{"formula": "KBH4", "sg": "Pnma, orthorhombic", "case": "missing hydrogen atom (v_H)", "xc": "ML-DD-RSH-CAM", "remark": "further charges may be stable", "transition level above valence band (0/-1) [eV]": 7.89}
{"formula": "Li2O2", "sg": "P-62m", "case": "Ni on O's site", "xc": "ML-r²SCAN with HSE06 band edges", "remark": "further charges may be stable", "transition level above valence band (0/-1) [eV]": 3.40}
{"formula": "ZnBaF4", "sg": "Cmc2_1, orthorhombic", "case": "potassium on the barium site (K_Ba)", "xc": "ML-r²SCAN with HSE06 band edges", "remark": "further charges may be stable", "transition level above valence band (0/-1) [eV]": 1.63}
{"formula": "Zn2TeSe", "sg": "P-4m2, tetragonal", "case": "nitrogen on the tellurium site (N_Te)", "xc": "ML-r²SCAN+rVV10 with HSE06 band edges", "remark": "further charges may be stable", "transition level above valence band (0/-1) [eV]": 0.04}
{"formula": "AcCl3", "sg": "P63/m", "case": "Hf on Ac's site", "xc": "ML-r²SCAN+rVV10 with HSE06 band edges", "remark": "further charges may be stable", "transition level above valence band (0/-1) [eV]": 5.50}
{"formula": "SrZn2As2O8", "sg": "P2_1/c, monoclinic", "case": "zinc-on-strontium antisite (Zn_Sr)", "xc": "ML-r²SCAN with HSE06 band edges", "remark": "further charges may be stable", "transition level above valence band (0/-1) [eV]": 4.84}
{"formula": "WCu2S4", "sg": "I-42m, tetragonal", "case": "arsenic on the sulfur site (As_S)", "xc": "ML-r²SCAN+rVV10 with HSE06 band edges", "remark": "further charges may be stable", "transition level above valence band (0/-1) [eV]": 1.25}
{"formula": "Ag3Cs3As2", "sg": "R-3m, rhombohedral", "case": "arsenic self-interstitial (As_i)", "xc": "ML-HSE06", "remark": "further charges may be stable", "transition level above valence band (0/-1) [eV]": 1.10}